According to ML-hybrid DFT (HSE06), interstitial Ca in BaCa5Cd6Sb6As2 (P21) (remark: further charges may be stable) has a (1+/0) thermodynamic transition level above the valence band edge of 0.90 eV.
At the ML-r2SCAN with HSE06 band edges level, In replacing Zn in Zn3BeS4 (I-42m) (remark: further charges may be stable) shows a (1+/0) thermodynamic transition level above the valence band edge of 3.27 eV.